These calculated values have been blurred a little, so none is exact

m-zirconia, Ga_Zr
functional: approximate HSE06 hybrid DFT
E_CBM - E(0/-): 4.71 eV